compound & symmetry & theory & electron mass (along c) [m_e] \\
\hline
rhombohedral Na$_{2}$HgC$_{2}$O$_{6}$ & R$\bar{3}$, rhombohedral & ML-DFT (r2SCAN) & 2.12 \\
KCaBiBr6 & P-31c & ML-r²SCAN+rVV10 & 5.5 \\
CuMn2GeO6 & R3 & ML-r²SCAN+U & 2.34 \\
rhombohedral HfCe$_{3}$K$_{3}$S$_{8}$ & R$\bar{3}$m, rhombohedral & ML-r²SCAN+rVV10 & 1.30 \\